Estimates, from a fitted model

Columns: ML-estimated average atomic volume [Å³]; ML-estimated total thermal conductivity [W/(m K)]; ML-estimated highest optical phonon frequency [cm-1]; ML-estimated heat of formation [eV/atom]; ML-estimated Debye temperature [kelvin]
Ga2 K2 P1: 28.0 1.73 356 -0.43 242
Se2 Si1 Tl1: 27.6 1.00 473 -0.48 138
Al2 Ge4 H16 N2 S7 Sb2: 15.96 1.49 2118 -0.31 232
Ba1 S2 Ta1 (P6₃/mmc, #194): 22.7 2.84 338 -1.55 255
K3ReAs4O2N4: 18.67 2.09 993 -0.57 251
Ge6 Mg1 Rh6: 15.06 12.3 331 -0.57 362
H6 La2 O18 P6 Zn3 (R3̄, #148): 12.38 1.99 1959 -2.20 390
Co1 Cu2 O6 Te1 (R3̄m, #166): 11.16 3.52 718 -1.10 383